Estimated by a model fitted to DFT

MoTe<sub>2</sub>(001) [P2<sub>1</sub>/m] deposited on Ba<sub>2</sub>ZnN<sub>2</sub>(101) [I4/mmm] by surrogate r2SCAN+rVV10 (remark: this method failed a lab check: work of separation) → interfacial work of separation 0.5 J/m^2
CuI(110) [F-43m] deposited on BaAgSb(10-10) [P6<sub>3</sub>/mmc] by surrogate r2SCAN+rVV10 → interfacial work of separation 0.46 J/m^2